Sr3Sc2Sb3 (space group Cmcm) / ML-r²SCAN+rVV10 / plasma frequency ω<sub>p</sub> 1.20 eV
orthorhombic Y-Pd-Zn compound Y<sub>5</sub>PdZn<sub>6</sub> (space group Cmmm) / ML-r²SCAN / plasma frequency ω<sub>p</sub> 3.43 eV
ZrScFe3Se7 (space group R-3) / ML-r²SCAN, from the Fermi surface / average unscreened plasma frequency 1.01 eV
rhombohedral La-Ag-Ga compound La<sub>3</sub>Ag<sub>2</sub>Ga<sub>7</sub> (space group R-3m) / ML-r²SCAN / plasma frequency ω<sub>p</sub> 3.73 eV
cubic Co<sub>3</sub>Sb (cobalt antimonide) (space group Pm-3m) / ML-r²SCAN / plasma frequency ω<sub>p</sub> 4.60 eV
tetragonal La-Pt-Sc-Al compound La<sub>2</sub>Pt<sub>4</sub>ScAl<sub>3</sub> (space group P-4m2) / ML-r²SCAN / plasma frequency ω<sub>p</sub> 3.44 eV
monoclinic Sr-Y-Li-Ga compound Sr<sub>2</sub>YLiGa (space group C2/m) / ML-r²SCAN / plasma frequency ω<sub>p</sub> 1.75 eV
rhombohedral Be<sub>8</sub>P<sub>3</sub>OS<sub>3</sub> (space group R-3m) / ML-r²SCAN / plasma frequency ω<sub>p</sub> 2.73 eV